Estimates, from a fitted model

# ML-estimated high-frequency relative permittivity
CoP0.2C0.8O3 = 3.2
Tb2Ru2O7 = 6.8
Al0.64Ga0.207In0.13NSn0.023 = 4.6
Ge(HgTe2)2 = 13
Zr0.19Ti0.81PbO3 = 5.8
ErAsMnO = 8
Li0.3K0.7Br = 2.5
Ti2PdS6 = 16
Sc2FeSe4 = 7.5
Pb0.04Sn0.96O2 = 4.0
Na3Al0.94Ga0.06P2 (Ibam) = 5.8
Y2Ti3.97Ru0.03O11 = 4.8
ClF = 2.9
MgGeP2 = 8
RbBeSb = 7.0
Zn4P6N12O = 4.0